## NaNbO₃/SrₓPb₁₋ₓHfO₃ (x = 0.5) heterojunction (substrate: SrTiO₃(001))
an ML model of a dielectric-dependent hybrid with spin–orbit coupling results
remark: this method failed a lab check
conduction band discontinuity ΔE_c (positive if higher in Sr₀.₅Pb₀.₅HfO₃): 1.42 eV

## PbZrₓTi₁₋ₓO₃ (x = 0.25)/SrSnO₃ heterojunction (substrate: Sr₀.₅Pb₀.₅TiO₃(001))
an ML model of a dielectric-dependent hybrid with spin–orbit coupling results
remark: this method failed a lab check
conduction band discontinuity ΔE_c (positive if higher in SrSnO₃): 0.46 eV

## LaAlₓY₁₋ₓO₃ (x = 0.25)/BaₓSr₁₋ₓHfO₃ (x = 0.5) heterojunction (substrate: LaSc₀.₂₅In₀.₇₅O₃(001))
an ML model of a dielectric-dependent hybrid with spin–orbit coupling results
remark: this method failed a lab check
conduction band discontinuity ΔE_c (positive if higher in Ba₀.₅Sr₀.₅HfO₃): -1.13 eV

## Sr0.5Pb0.5TiO3/Ba0.5Sr0.5TiO3 on LSAT(001)
an ML model of a dielectric-dependent hybrid with spin–orbit coupling results
remark: this method failed a lab check
conduction band discontinuity ΔE_c (positive if higher in Ba₀.₅Sr₀.₅TiO₃): -0.09 eV

## β-Al0.75In0.5Ga0.75O3/β-Al0.75In0.25GaO3 on β-Al0.5Ga1.5O3(010)
an ML model of a dielectric-dependent hybrid with spin–orbit coupling results
remark: this method failed a lab check
conduction band discontinuity ΔE_c (positive if higher in β-Al₀.₇₅In₀.₂₅GaO₃): 0.61 eV

## BaₓSr₁₋ₓHfO₃ (x = 0.5)/NaSbO₃ heterojunction (substrate: SrZr₀.₂₅Sn₀.₇₅O₃(001))
an ML model of a dielectric-dependent hybrid with spin–orbit coupling results
remark: this method failed a lab check
conduction band discontinuity ΔE_c (positive if higher in NaSbO₃): -3.42 eV

## SrHfO₃/KTaO₃ heterojunction (substrate: BaSn₀.₂₅Ti₀.₇₅O₃(001))
an ML model of a dielectric-dependent hybrid with spin–orbit coupling results
remark: this method failed a lab check
conduction band discontinuity ΔE_c (positive if higher in KTaO₃): -2.37 eV

## KTaO3/LaAl0.5Lu0.5O3 on SrZrO3(001)
an ML model of a dielectric-dependent hybrid with spin–orbit coupling results
remark: this method failed a lab check
conduction band discontinuity ΔE_c (positive if higher in LaAl₀.₅Lu₀.₅O₃): 2.91 eV